MnLi$_2$F$_6$ in P-3m1 by ML-r2SCAN+U => vibrational Helmholtz free energy at 298 K 36 meV/atom
Ga2SiTeS2 in P-1 by ML-r2SCAN+rVV10 => vibrational Helmholtz free energy at 298 K -17 meV/atom
In$_2$Al$_4$CoO$_{10}$ in Im-3m by ML-r2SCAN+U => vibrational Helmholtz free energy at 298 K 59 meV/atom
RbTe$_2$O$_6$ in R-3m by ML-r2SCAN meta-GGA => vibrational Helmholtz free energy at 298 K 27 meV/atom
Tc$_2$GdBa$_6$O$_{12}$ in C2/m by ML-r2SCAN meta-GGA => vibrational Helmholtz free energy at 298 K 5 meV/atom
K$_2$TeO$_2$F$_4$ in I4/m by ML-r2SCAN meta-GGA => vibrational Helmholtz free energy at 298 K 7 meV/atom
rubidium neodymium ruthenium oxide (RbNd2RuO6) in P21/c by ML-r2SCAN meta-GGA => vibrational Helmholtz free energy at 298 K 21 meV/atom
Zn$_3$S$_2$Se in Cc by ML-r2SCAN+rVV10 => vibrational Helmholtz free energy at 298 K -13 meV/atom